Estimated by a model fitted to DFT

ML-HSE06 gives the nearest-neighbour configuration of a single Fe atom replacing Zr and Ni at an interstitial site in zircon-type ZrSiO4 (remark: shallow levels aren't counted) a transition level for -1/-2 relative to the VBM of 4.64 eV.

surrogate r2SCAN gives Cu on the Ca site paired with a Ca vacancy, q = -2 in fluorite CaF2 a migration barrier of 1.83 eV.